Estimates, from a fitted model

Columns: ML-estimated atomic volume [Å³]; ML-estimated Debye temperature [K]; ML-estimated formation enthalpy [eV per atom]; ML-estimated melting temperature T_m [K]
Ag3O2Rb [C2/m, #12] is 21.0, 152, -0.52, 889
Tc2Ti [P6_3/mmc, #194] is 15.19, 363, -0.34, 2225
O10Sc2Si3Sr is 11.97, 610, -3.5, 1822
As2PdTi is 16.40, 302, -0.69, 1281
AlITe2 is 35.7, 138, -0.49, 824
BaK0.1Li0.9F2.8O0.1 is 13.42, 387, -3.8, 1201
Ge2OTe is 22.6, 192, -0.63, 803
Cs2PtFe(CN)6 is 18.44, 253, -0.15, 807
Mn4.99Rh0.01P6H6O18 is 11.65, 426, -2.0, 962
AgO13Sb5 is 12.22, 447, -1.5, 1460
ScH2AsO5 is 10.86, 487, -2.1, 1127
CrNa9O24Te6 is 12.81, 401, -1.7, 1251
BeCd13Mg3S15Te2 is 24.6, 225, -0.9, 1420
FFeMoO4 is 13.73, 386, -2.0, 1217
Ag6H4O2NMoF3 is 12.48, 199, -0.77, 724
AgCd2La is 24.1, 184, -0.34, 1053
CrH4C6SeN2F3 is 12.53, 263, -0.48, 579
DyAs2Rh3 is 16.13, 308, -0.9, 1782
Cu3Se11Ti3 [P2_1/c, #14] is 20.8, 245, -0.74, 1025
Sr3Ba3(AsO4)4 is 14.81, 361, -2.6, 1764
CsLi5MnNb4O14 is 11.91, 443, -2.7, 1350
HoILa2O4 is 19.28, 262, -3.5, 2168
Cl6Cs3Tl is 34.7, 115, -1.8, 734
C4ClCsH4N2O3 is 13.65, 215, -0.69, 538